Every entry in this file is a machine-learned estimate of what the listed functional would return, not a calculated or measured result. Some random noise has been added.

Applied to a pair made of substitutional Se on the Si site and substitutional Ta on the Ge site in zinc-blende SiGe (modeled as an ordered alloy), ML-estimated HSE06 gives the association energy (neutral defects, positive = bound) as 1.56 eV.
The table lists the ML-estimated HSE06 binding energy (positive if they attract) (between neutral defects) for an interstitial S atom adjacent to an interstitial Sc atom (S_i–Sc_i) in zincblende SiGe (compositionally ordered alloy) as about 1.8 eV.
For a system consisting of the bromine–scandium complex (Br$_{\mathrm{Ge}}$–Sc$_{\mathrm{Si}}$) in zinc-blende SiGe (F-43m, cubic, an ordered alloy), the ML-estimated HSE06 E$_{bind}$ for neutral pair from neutral constituents (> 0 is attractive) is about 3.3 eV.
If ML-estimated HSE06 is used for an interstitial vanadium atom next to a substitutional N impurity in diamond-cubic germanium, the resulting association energy for neutral defects (positive = bound) is 3.4 eV.
The short answer is that the ML-estimated HSE06 E_bind for neutral defects (positive if bound) for Mo on Si's site next to O on Si's site in diamond cubic Si (Fd-3m) is 2.1 eV.
The complex binding energy for neutral pair from neutral constituents (positive means attraction) that ML-estimated HSE06 assigns to the Fe–Al complex (Fe(i)–Al(Ge)) in zinc-blende Si0.5Ge0.5 (chemically ordered alloy) is 1.21 eV.
Note on the complex formed by Cl at an interstitial site and substitutional Ag in diamond cubic Si: binding energy (positive if they attract) (between neutral defects) with ML-estimated HSE06 is about 1.3 eV.
We consider the complex formed by interstitial ruthenium and interstitial vanadium in zinc-blende SiGe (ordered alloy), for which the ML-estimated HSE06 association energy (neutral defects, energy released on pairing) is 1.05 eV.
The binding energy (positive if they attract) (between neutral defects) obtained with ML-estimated HSE06 for Y on Ge's site next to interstitial Ti in diamond-cubic Ge (Fd-3m) is 1.8 eV.
For a complex of one vacancy and two Be on adjoining lattice sites in Si-I after capturing Hf at an interstitial site, the incremental binding energy (separate cluster and interstitial minus the combined complex, all neutral) at the ML-estimated HSE06 level of theory is 3.56 eV.
According to ML-estimated HSE06, the E_bind for neutral pair from neutral constituents (energy cost of separating the pair) for Sb on Si's site next to interstitial Ta in zinc-blende SiGe (F-43m, an ordered alloy) equals about 0.1 eV.
With exchange and correlation described by ML-estimated HSE06, the total binding energy (fully separated minus clustered, neutral charge states throughout) for the vacancy-dopant cluster Al3ZnV in Si-I is 5.03 eV.
Evaluating the total binding energy (energy released on assembling the neutral cluster from isolated neutral defects) for a monovacancy with one S and three Al substituted in its first shell in diamond-cubic germanium (No. 227) with ML-estimated HSE06 gives 3.8 eV.
Density functional theory with ML-estimated HSE06 puts the incremental interstitial binding energy for the defect in diamond cubic Si (Fd-3m) made by adding a single N interstitial to the dopant-decorated vacancy Be3V (remark: all defects neutral) at 3.8 eV.
With the ML-estimated HSE06 functional, the binding energy (neutral defects, positive if bound) for Cr_Ge–Zn_Ge in germanium (Ge) works out to 0.1 eV.
The ML-estimated HSE06 data give the complex binding energy for neutral pair from neutral constituents (energy cost of separating the pair) for Br on Si's site next to Cu on Ge's site in zinc-blende SiGe (F-43m, an ordered alloy) as 2.5 eV.
Note on elemental silicon containing the Pd_i defect attached to a single SbV defect: attachment energy (one extra neutral interstitial joining a neutral cluster, positive if bound) with ML-estimated HSE06 is about 3.9 eV.
Our ML-estimated HSE06 estimate of the interstitial-to-cluster binding energy for an extra Na atom between lattice sites bound to the vacancy-dopant cluster Te4V in Si (remark: all defects neutral) is about 0.7 eV.
